Machine-learning estimates for known or invented materials.

1. Mo (Im-3m), dilute Sb solute: ML-r2SCAN heat of solution ΔH<sub>sol</sub> from the pure element 0.7 eV
2. triclinic Y<sub>4</sub>Mn<sub>3</sub>BTe<sub>4</sub>O<sub>24</sub> (P-1, no. 2): ML-r2SCAN bulk modulus K 142 GPa
3. Fm-3m TiC(100) on P42/mbc PdSe(100): ML-r2SCAN+rVV10 with HSE06 band edges (remark: this method failed a lab check) n-type barrier height 0.1 eV
4. CuTe/Si(111) stack, with interfacial B: ML-r2SCAN with HSE06 band edges (remark: this method failed a lab check) n-type barrier height 0.6 eV